Cs2TeBrClF4 (P21/c) by ML-DFT-r2SCAN => static dielectric constant 6.44
Cs2Rb4Ti6O9 (P1) by ML-r2SCAN and r2SCAN+rVV10 => static dielectric constant 11.7